Estimates for ideal, clean interfaces

| formula | functional | remark | work of separation [J m⁻²] |
|---|---|---|---|
| cubic TbMg(100) with a hexagonal TaSi2(10-10) overlayer | surrogate r2SCAN+rVV10 | - | 3.2 |
| cubic La2Zr2O7(110) with a tetragonal CuAlSe2(110) overlayer | surrogate r2SCAN+rVV10 | - | 0.9 |
| P-3m1 TiSe2(0001) on P42/mnm Ti2N(110) | surrogate r2SCAN+rVV10 | - | 2.8 |
| Pt3Sn(111) on TiO2(101) (rutile structure) | surrogate r2SCAN+rVV10 | this method failed a lab check: a work of adhesion's change between two substrates | 0.9 |
| monoclinic Ba3P14(010) with a tetragonal Nb4O5(100) overlayer | surrogate r2SCAN+rVV10 | this method failed a lab check: work of separation | 1.8 |
| cubic YPt3(110) with a cubic LaS(100) overlayer | surrogate r2SCAN+rVV10 | - | 2.9 |
| Pnma TiSi(001) on Cmcm YGe(010) | surrogate r2SCAN+rVV10 | - | 2.1 |
| cubic Pt(100) with a cubic Nb3Ge(100) overlayer | surrogate r2SCAN+rVV10 | - | 5.9 |
| rhombohedral Y2C(0001) with an orthorhombic TiSi(001) overlayer | surrogate r2SCAN+rVV10 | - | 2.6 |
| CuZn(110)/MgAl2O4(001) interface | surrogate r2SCAN+rVV10 | this method failed a lab check: a work of adhesion's change between two substrates | 0.6 |
| Ir(001)/rutile-structured GeO2(101) interface | surrogate r2SCAN+rVV10 | this method failed a lab check: a work of adhesion's change between two substrates | 2.1 |
| trigonal Ta2C(0001) with a tetragonal WB(001) overlayer | surrogate r2SCAN+rVV10 | - | 5.9 |
| Cmcm HfSi2(010) on P42/nmc ZrO2(100) | surrogate r2SCAN+rVV10 | this method failed a lab check: work of separation | 2.7 |
| cubic GaP(110) with a cubic MgSc2S4(110) overlayer | surrogate r2SCAN+rVV10 | - | 0.7 |
| orthorhombic Ba3P4(010) with a tetragonal CsAgO(110) overlayer | surrogate r2SCAN+rVV10 | - | 0.8 |
| cubic Cs2TeBr6(111) with a rhombohedral KHoS2(0001) overlayer | surrogate r2SCAN+rVV10 | - | 0.4 |
| orthorhombic InGaN2(100) [wurtzite (11-20)] with a cubic Na(110) overlayer | surrogate r2SCAN+rVV10 | this method failed a lab check: work of separation | 1.2 |
| Pnma Pt2Ge3(100) on Cmcm CaTi2O4(010) | surrogate r2SCAN+rVV10 | - | 2.1 |
| rhombohedral KTbS2(10-11) with a monoclinic As2Te3(001) overlayer | surrogate r2SCAN+rVV10 | - | 0.4 |
| cubic BeSe(100) with a trigonal SrMg2N2(10-11) overlayer | surrogate r2SCAN+rVV10 | - | 1.9 |
| rhombohedral InF3(10-14) with a tetragonal HfSiS(001) overlayer | surrogate r2SCAN+rVV10 | this method failed a lab check: work of separation | 1.3 |
| monoclinic SrSiO3(10-1) with a cubic Bi2Ru2O7(111) overlayer | surrogate r2SCAN+rVV10 | this method failed a lab check: work of separation | 1.1 |
| I41md TaP(101) on F-43m ZnSe(110) | surrogate r2SCAN+rVV10 | this method failed a lab check: work of separation | 1.1 |
| cubic Rh(110) with a TaN(10-11) (P-62m) overlayer | surrogate r2SCAN+rVV10 | - | 3.9 |